Learned estimates of DFT results for real and hypothetical materials (not simulated directly):

When K2NaIn3Si2Te10 (space group C2/m) is calculated with ML-r2SCAN, the bulk modulus B is 14.5 GPa.
When Si2IrO6 (space group Cmmm) is calculated with ML-r2SCAN, the estimated electronic band gap is 0.06 eV.
When crystalline Ag3Cu/HfO2, with 4.5 interfacial O atoms per nm² is calculated with ML-r2SCAN (remark: a learned potential made the glass; this method failed a lab check), the eWF is 5.99 eV.
When the NiSi2(111)/single-layer PtSe2 junction is calculated with ML-r2SCAN+rVV10, the energy per unit area to separate the interface into unrelaxed slabs is 0.72 J m-2.
When amorphous SiO2-Al2O3-Ta2O5 (molar ratio 75:16.2:8.8) is calculated with ML-r2SCAN (remark: a learned potential made the glass), the estimated Eg including tail states is 3.88 eV.
When LiZrCoSi (space group F-43m) is calculated with ML-r2SCAN (remark: without LO-TO splitting), the highest phonon wavenumber at q = 0 (without LO–TO splitting) is 431 1/cm.
When the Pt3Ga/AlN(000-1) interface is calculated with ML-r2SCAN, the interfacial energy is 1.52 J m-2.
When KNaBi2Mo2W2O16 (space group R3) is calculated with ML-r2SCAN, the high-frequency dielectric constant ε∞ is 4.40.